* InLa₅Sn₁₀Sr₆ (P4₂/mnm, #136): ML-r2SCAN predicted band gap 0.00 eV
* P3121 Te(10-10) on R-3 CaSnO3(0001), fit 2: ML-r2SCAN+rVV10 with HSE06 band edges valence offset (film less substrate) 1.87 eV
* a-SbS (atomic ratio Sb:S = 54:46): ML-r2SCAN+rVV10 (remark: a learned potential made the glass) density 4.65 g/cm³
* RhSn on H-terminated diamond(001): ML-r2SCAN interface energy 1.25 J/m²
* IrPTe (Pbca, #61), P-site vacancy (VP): ML-HSE06 (remark: further charges may be stable) transition level above valence band (0/-1) 1.20 eV
* Hf4Ti3GeMoC5 (P1), (001) surface: ML-r2SCAN surface energy 2.09 J/m2
* AlNi₂Sc₆ (Immm, #71), neutral Ni-site vacancy (VNi), Ni-rich: ML-r2SCAN defect formation energy 1.51 eV
* RbAu3Ga2 (Pnma): ML-r2SCAN shear modulus 22.2 GPa
* Ca₃O₄Sr (Cmmm, #65): ML-r2SCAN (remark: without LO-TO splitting) top optical phonon 482 cm-1
* CdFe₃Se₄ (P-43m, #215), neutral Se-site vacancy (VSe), Se-rich: ML-r2SCAN+rVV10 defect formation energy 3.40 eV
* a-Si–P–Na–Ba–O (25.7 at.% Si, 4.5 at.% P, 2.1 at.% Na, 2.1 at.% Ba and 65.7 at.% O): ML-r2SCAN+rVV10 (remark: a learned potential made the glass) formation energy -2.88 eV/atom
* AuPZr₂ (Cmcm, #63): ML-r2SCAN bulk modulus 143 GPa
* GeHfO₆Ti (P2₁/c, #14): ML-r2SCAN and HSE06 electronic permittivity 4.56
* CuAu(110)/cubic GaN(110) interface: ML-r2SCAN+rVV10 with HSE06 band edges (remark: this method failed a lab check) electron barrier 1.14 eV
* O₇Sb₃Ta (Pmm2, #25): ML-r2SCAN (remark: without LO-TO splitting) top optical phonon 874 cm-1
* CsH2PS4 (P21/m): ML-r2SCAN hole mass 2.35 m_e
* Al in Rh at 650 K: ML-r2SCAN free energy of segregation to grain boundaries -0.17 eV
* TiFe/a-Al₂O₃ interface: ML-r2SCAN (remark: a learned potential made the glass; this method failed a lab check) effective work function 3.73 eV
* a-Zn–Mg–Sn–Al–O (19.9 at.% Zn, 14 at.% Mg, 7.7 at.% Sn, 3.6 at.% Al and 54.8 at.% O): ML-r2SCAN with HSE06's shift (remark: a learned potential made the glass; this method failed a lab check) predicted Tauc gap 2.82 eV
* ZrNi metallic glass (atomic ratio Zr:Ni = 82:18): ML-r2SCAN (remark: a learned potential made the glass) formation energy -0.05 eV/atom
* P6/mmm HfB2(11-20) on P63/mmc WSe2(0001): ML-r2SCAN+rVV10 (remark: this method failed a lab check) work of separation 0.82 J/m²
* As₂Be₂Sr (I4/mmm, #139): ML-r2SCAN+rVV10 mean lattice thermal conductivity with one isotope of each element at 300 K by the Boltzmann equation in r2SCAN 7.0 W/(m K)
* C₂ScY₂ (P-3m1, #164): ML-r2SCAN bulk modulus 73 GPa
* triclinic HfZrO₄(101) [baddeleyite (-101)]/trigonal SiO₂(01-11) heterojunction: ML-r2SCAN+rVV10 with HSE06 band edges valence offset (film less substrate) 0.93 eV